In place of calculations or measurements, all entries below give a machine-learned model's estimate of what the named method would yield. Some random noise has been added.

This section concerns the first-neighbour pair formed by the Co_Ge substitutional defect and a single Ge vacancy in SiGe, whose binding energy (separated minus paired, all defects neutral) in ML-predicted HSE06 is 0.34 eV.
Density functional theory with ML-predicted HSE06 puts the stepwise interstitial binding energy for the vacancy-centred Zn4V cluster in silicon after capturing interstitial Li (remark: all defects neutral) at 1.7 eV.
The ML-predicted r2SCAN+rVV10 prediction for the relaxed interfacial work of separation of an interface holding Si at an areal density of 3.5 nm^-2 between Ga(010) and TiO2(110) (rutile structure) (remark: this method failed a lab check: a work of adhesion's change between two substrates) is about 1.2 J/m2.
[ML-predicted r2SCAN] The separation energy per unit area (after relaxation, impurity kept on the side that minimizes the energy) for rock salt-type ZrN(001) covered first with S impurities at 3.6e14 cm⁻² and then with Cu(001) (remark: not checked against measurements) is 1.0 J/m2.
For the nearest-neighbour configuration of interstitial Zn and a single Pd interstitial in SiGe (F-43m), the binding energy (drop in energy from two distant neutral defects to one neutral pair) at the ML-predicted HSE06 level of theory is 1.5 eV.
